Please note that all values here are machine-learned estimates of the indicated method's results, not actual calculations or measurements. Some random noise has been added.

Within estimated HSE06, the pairing energy (isolated neutral defects minus neutral pair, positive if bound) for bixbyite Sc2O3 containing interstitial Mn and a single Cu interstitial as nearest neighbours comes to 0.21 eV.
When ZnO(11-20) (wurtzite structure) coated with Pt(111), with 12.6 atoms/nm² of F at the boundary (remark: not checked against measurements) is treated with estimated r2SCAN, the relaxed work of separation (cost per unit area of detaching the film, with the impurity on the more favourable face) is about 1.2 J/m2.
We consider a single Mg atom replacing W as a nearest neighbour of a single Ni interstitial in bulk 2H-WSe2, for which the estimated HSE06 pair binding energy (energy of the isolated neutral defects minus that of the neutral pair) is about 1.61 eV.
At the estimated HSE06 level, the capture energy (drop in energy on adding one neutral interstitial to the neutral cluster) for a cluster of one Ga substituted next to a vacancy in Si (Fd-3m) after capturing the S interstitial is about 5.8 eV.
The predicted segregation energy (final minus initial energy as the dopant leaves the semiconductor interior for the best interface site) for the Hf interstitial sitting between the Ni3Ge film and the Si(110) surface (remark: an idealized interface), using estimated r2SCAN, is about -3.58 eV.
Our estimated r2SCAN estimate of the interfacial segregation energy (energy at the preferred interface site, taking the semiconductor interior as zero) for the C_i defect located at the Ge(111)/NiSi (MnP type) boundary (remark: an idealized interface) is -1.7 eV.
According to estimated HSE06, the binding energy for the Co_i defect next to an interstitial Nb atom in α-Al2O3 (remark: all defects neutral) equals 1.4 eV.
Within the estimated HSE06 approximation, the binding energy (separated minus paired, all defects neutral) for a pair of adjacent defects in CaF2 comprising substitutional Cl on the F site and the Se-on-F substitution takes the value about -0.1 eV.
The predicted interfacial work of separation (both surfaces relaxed, impurity retained by the one that binds it more strongly) for W(110)/MoN(10-11) (δ-MoN structure) with 3.5 atoms/nm² of Ti between film and substrate (remark: not checked against measurements), using estimated r2SCAN, is 3.84 J/m².
Density functional theory with estimated HSE06 puts the pair binding energy (neutral charge states, negative if unbound) for the O vacancy in crystalline InGaZnO4, with Ga and Zn ordered in rows after capturing a single N interstitial at about 3.91 eV.
We consider the Ge_Si substitutional defect at the junction of ErSb and Si(110) (remark: an idealized interface), for which the estimated r2SCAN segregation energy (minimum dopant energy over interface sites minus its energy within the semiconductor) is 0.1 eV.
For an extra Pt atom between lattice sites at the interface of SiGe3(001) with an overlayer of amorphous SiO2 (remark: an idealized interface; a learned potential made the glass), we find the estimated r2SCAN interface segregation energy (lowest-energy interface site minus semiconductor bulk site) to be -1.15 eV.
Note on rock salt-type BaO(001) coated with Au(111), with 3.8e14 atoms/cm² of B at the boundary (remark: this method failed a lab check: a work of adhesion's change between two substrates): relaxed adhesion energy (work per area to split the interface, minimized over which surface keeps the impurity) with estimated r2SCAN+rVV10 is about 2.1 J/m2.
Estimated dopant segregation energy for one O atom in an interstitial position at the interface that Ge(111) forms with Ag (remark: an idealized interface) (estimated r2SCAN): -0.26 eV.
Density functional theory with estimated HSE06 puts the neutral complex binding energy for Y occupying one Ge site next to one Bi atom in place of a host Ge atom in quartz-type GeO2 at 4.19 eV.
For reference, the estimated r2SCAN interfacial work of separation (both surfaces relaxed, impurity retained by the one that binds it more strongly) for an overlayer of Os(0001) on C-ended WC(0001) (tungsten carbide structure) with 11.4 atoms/nm² of B at the buried interface (remark: not checked against measurements) is about 2.90 J/m².
The estimated r2SCAN+rVV10 value of the work of separation after relaxation for the Mg(0001)/LiF(110) (rock salt structure) boundary decorated with an amount of F equivalent to 0.56 ML (remark: this method failed a lab check: a work of adhesion's change between two substrates) is 0.7 J/m2.
